Surrogate-model predictions

When Ba on Hf's site next to interstitial Fe in monoclinic HfO2 is calculated with ML-HSE06, the binding energy (positive if they attract) (between neutral defects) is 4.33 eV.